Estimates from a network trained on simulations for materials that may not exist (not calculations)

amorphous SiO2–MgO–Al2O3 (58.5 mol% SiO2, 35.1 mol% MgO, 6.4 mol% Al2O3); ML-r²SCAN (remark: a learned potential made the glass); E_form: -2.9 eV/atom
amorphous Se52Ge40S8; ML-r²SCAN+D3 (remark: a learned potential made the glass); E_form: -0.2 eV/atom
amorphous Si0.43Ti0.32Al0.25O1.66N0.14; ML-r²SCAN (remark: a learned potential made the glass); E_form: -2.8 eV/atom
amorphous As23Ge18Te59; ML-r²SCAN+D3 (remark: a learned potential made the glass); E_form: 0.1 eV/atom
amorphous Ta2O5–SiO2–Al2O3 (41.6 mol% Ta2O5, 40 mol% SiO2, 18.4 mol% Al2O3); ML-r²SCAN (remark: a learned potential made the glass); E_form: -3.0 eV/atom
amorphous SiO2–Sc2O3–La2O3 (73.4 mol% SiO2, 20.3 mol% Sc2O3, 6.3 mol% La2O3); ML-r²SCAN (remark: a learned potential made the glass); E_form: -3.2 eV/atom
amorphous Si83Al17 oxynitride with 37% N; ML-r²SCAN (remark: a learned potential made the glass); E_form: -2.2 eV/atom
amorphous Al2O3–SiO2–Y2O3 (38.9 mol% Al2O3, 41.3 mol% SiO2, 19.8 mol% Y2O3); ML-r²SCAN (remark: a learned potential made the glass); E_form: -3.3 eV/atom
amorphous Sr72Si28 oxynitride with 14% N; ML-r²SCAN (remark: a learned potential made the glass); E_form: -2.8 eV/atom
amorphous La2O3–Al2O3–SiO2 (31.5 mol% La2O3, 29.8 mol% Al2O3, 38.7 mol% SiO2); ML-r²SCAN (remark: a learned potential made the glass); E_form: -3.3 eV/atom
amorphous Si75Ti17Ta8 oxide; ML-r²SCAN (remark: a learned potential made the glass); E_form: -2.9 eV/atom
amorphous Se52Ge34Ga14; ML-r²SCAN+D3 (remark: a learned potential made the glass); E_form: -0.3 eV/atom
amorphous Se64Ge16Ga14S6; ML-r²SCAN+D3 (remark: a learned potential made the glass); E_form: -0.3 eV/atom
amorphous Al0.56Si0.35Sr0.09O1.44N0.13; ML-r²SCAN (remark: a learned potential made the glass); E_form: -2.9 eV/atom
amorphous GeO1.85N0.1; ML-r²SCAN (remark: a learned potential made the glass); E_form: -2.0 eV/atom
amorphous Sb49Si32As19; ML-r²SCAN+D3 (remark: a learned potential made the glass); E_form: 0.0 eV/atom